At the ML-r²SCAN+rVV10 with HSE06 band edges level, Y₂SiO₅(001) with an Os(0001) overlayer shows an n-type Schottky barrier height of 3.58 eV.

At the ML-r²SCAN+rVV10 with HSE06 band edges level, ZnWO₄(010) with a Pb(001) overlayer shows an n-type Schottky barrier height of 0.48 eV.